CuTa on amorphous HfO2 / ML-r2SCAN (remark: a learned potential made the glass) / unrelaxed W_sep 1.99 J m-2
Ca5Cu4S7 [P63/mmc], (0001) surface / ML-r2SCAN / E_vac − E_VBM 4.85 eV
Pt2Ge/3C-SiC(001) contact / ML-r2SCAN / interfacial energy γ 0.36 J m-2
AgCd2AlTe4 [I-4] / ML-r2SCAN / estimated band gap Eg 1.30 eV
Ca2ZrSe4 [Pbam] / ML-r2SCAN / bulk modulus B0 51.4 GPa
CaIn2P2 [P6_3/mmc] / ML-r2SCAN (remark: without LO-TO splitting) / maximum zone-center phonon frequency (no LO-TO splitting) 297 cm⁻¹
Al2InCl3O3 [P2_1] / ML-r2SCAN+rVV10 / κL (avg., isotopically pure, 300 K, r2SCAN-BTE) 3.5 W m-1 K-1
Li4SiTe2S2 [Pca2_1] / ML-r2SCAN+rVV10 / estimated band gap Eg 2.47 eV
CsGdSe2 [R-3m] / ML-r2SCAN+rVV10 and PBEsol / clamped-ion dielectric permittivity ε(∞) 5.78
Bi3TlTe6 [Cm], (100) surface plane / ML-r2SCAN+rVV10 / surface formation energy 0.25 J m-2
SrLaCuSi3 [Fmmm], Cu–Sr exchange defect, charge: 0 / ML-r2SCAN / antisite pair formation energy (nearby sites) 3.82 eV
Im-3m Mo(110) on Fm-3m NaF(100), fit 2 / ML-r2SCAN+rVV10 with HSE06 band edges (remark: this method failed a lab check) / n-type Schottky barrier height 3.16 eV